Estimated by a model fitted to DFT

Migration of the Mn interstitial in monoclinic HfO2 (q = 0) was studied in ML-estimated DFT-r2SCAN, where its migration barrier equals 2.68 eV.

Migration of the Mo interstitial in zincblende GaP (q = +3) was studied in ML-predicted DFT-r2SCAN, where its migration barrier equals 1.85 eV.

Within estimated DFT-r2SCAN, vacancy-assisted diffusion of substitutional Ba on N sites in rocksalt NTi is found to have a migration barrier of 3.48 eV.

Within surrogate DFT-HSE06, migration of the Br interstitial in zincblende AsB (q = -1) is found to have a migration barrier of 1.59 eV.

Migration of the Bi interstitial in α-quartz O2Si (q = +5) was studied in ML-estimated DFT-r2SCAN, where its migration barrier equals 1.43 eV.

Migration of the Ta interstitial in zincblende SeZn (q = +3) was studied in surrogate DFT-r2SCAN, where its migration barrier equals 1.38 eV.

Within estimated DFT-HSE06, Ru migration by the interstitial mechanism in Al2O3 (R-3c) (corundum, charge 0) is found to have a migration barrier of 2.11 eV.

Migration of the Sb interstitial in diamond-cubic Ge (q = 0) was studied in ML-DFT-HSE06, where its migration barrier equals 0.71 eV.

Vacancy-assisted diffusion of substitutional Re on Ga sites in wurtzite GaN (q = -1) was studied in ML-estimated DFT-r2SCAN, where its migration barrier equals 2.99 eV.

Within ML-predicted DFT-HSE06, vacancy-assisted diffusion of substitutional Ti on Cd sites in zincblende CdTe (q = -2) is found to have a migration barrier of 1.47 eV.

Vacancy-assisted diffusion of substitutional S on O sites in tetragonal OSn (q = 0) was studied in ML-DFT-r2SCAN, where its migration barrier equals 1.97 eV.

Within ML-DFT-HSE06, Ru migration by the interstitial mechanism in HfSiO4 (I41/amd) (zircon-type, charge 0) is found to have a migration barrier of 0.95 eV.

Within surrogate DFT-r2SCAN, migration of the S interstitial in rutile GeO2 (q = 0) is found to have a migration barrier of 0.82 eV.

Within surrogate DFT-HSE06, migration of the Ta interstitial in bixbyite O3Sc2 (q = 0) is found to have a migration barrier of 1.98 eV.

Within ML-estimated DFT-r2SCAN, migration of the Al interstitial in zincblende SZn (q = +3) is found to have a migration barrier of 1.63 eV.

Within ML-DFT-r2SCAN, migration of the Ru interstitial in monoclinic O2Zr (q = +2) is found to have a migration barrier of 3.32 eV.

Within ML-estimated DFT-HSE06, vacancy-assisted diffusion of substitutional Hf on Y sites in bixbyite O3Y2 (q = -2) is found to have a migration barrier of 3.25 eV.

Migration of the He interstitial in wurtzite AlN (q = +2) was studied in ML-DFT-HSE06, where its migration barrier equals 1.95 eV.

Ta migration by the interstitial mechanism in LaAlO3 (R-3c) (rhombohedral, charge 0) was studied in ML-predicted DFT-r2SCAN, where its migration barrier equals 1.47 eV.

W migration by the interstitial mechanism in Y3Al5O12 (Ia-3d) (garnet, charge +4) was studied in ML-estimated DFT-r2SCAN, where its migration barrier equals 1.76 eV.

Within ML-DFT-r2SCAN, C migration by the interstitial mechanism in Si3N4 (P63/m) (β-phase, charge 0) is found to have a migration barrier of 1.17 eV.

Within ML-DFT-r2SCAN, migration of the Sr interstitial in hexagonal La2O3 (q = +2) is found to have a migration barrier of 1.51 eV.

Within ML-DFT-r2SCAN, O migration by the interstitial mechanism in C (Fd-3m) (diamond-cubic, charge 0) is found to have a migration barrier of 3.51 eV.

Migration of the Cr interstitial in ordered zincblende In0.5Ga0.5As (q = 0) was studied in ML-estimated DFT-HSE06, where its migration barrier equals 0.4 eV.